Estimates from a network trained on simulations for real and hypothetical materials:

Formula  Symmetry  Theory  Interband ε2 (5 eV)
Zr8Rh  I4/mmm  ML-DFT (r2SCAN)  8.8